compound; symmetry; system; method; valence band maximum below the vacuum level [eV]
MgZn4InGaO8 (011) surface; P21/c; -; ML-DFT (r2SCAN); 6.0
ZnCrBi2N3O3 (11-22) surface; P312; -; ML-r2SCAN+U; 4.6
CaCd2N2 (calcium cadmium nitride); P63/mmc; (0001) surface; ML-DFT (r2SCAN); 3.8
KGaSiS4 (110) surface; P-1; -; ML-r2SCAN+rVV10; 5.5
CaScAgCl6 (calcium scandium silver chloride); P-42m; (001) surface; ML-r2SCAN+rVV10; 7.2
platinum disulphide (210) surface; Pbca; -; ML-r2SCAN+rVV10; 5.8
AgTl(SeO4)2 (001) surface; C2/m; -; ML-DFT (r2SCAN); 6.3
K2Sc4O7 (potassium scandium oxide); P-31m; (10-10) surface; ML-r2SCAN+rVV10; 4.5
CsBiO2 (cesium bismuth oxide); C2/c; (010) surface; ML-DFT (r2SCAN); 3.7
Na2BiInSe4 (sodium bismuth indium selenide); P2/m; (001) surface; ML-r2SCAN+rVV10; 3.7
RaBr4 (radium bromide); P-1; (010) surface; ML-r2SCAN+rVV10; 6.9
SnTeO4F2 (111) surface; P2/c; -; ML-DFT (r2SCAN); 8.3
Li4RaBi2 intermetallic; R-3m; (0001) surface; ML-r2SCAN+rVV10; 2.8
NaSn3SiSe4Br3 (11-20) surface; P3m1; -; ML-DFT (r2SCAN); 5.4
Ti2RuIr2Si2 (titanium ruthenium iridium silicide); I-42d; (110) surface; ML-DFT (r2SCAN); 4.4
potassium bromide (100) surface; Fm-3m; -; ML-r2SCAN+rVV10; 6.3
Cl2MoO3(TeO3); R3; (01-15) surface; ML-DFT (r2SCAN); 7.3
InY3N4 (indium yttrium nitride); I-42m; (110) surface; ML-DFT (r2SCAN); 3.6
silicon(IV) oxide (310) surface; Pn-3m; -; ML-DFT (r2SCAN); 7.9
Cs5H3I2 (100) surface; C2/m; -; ML-r2SCAN+rVV10; 3.9
Ac6TeO12 (11-20) surface; R-3; -; ML-DFT (r2SCAN); 3.9
Li2Ba2(O2)3 (01-1) surface; P-1; -; ML-DFT (r2SCAN); 3.8
Na2NiTiO4; Pbcm; (100) surface; ML-DFT (r2SCAN); 4.3
KMg2ScO4 (potassium magnesium scandium oxide); P2/m; (100) surface; ML-DFT (r2SCAN); 3.3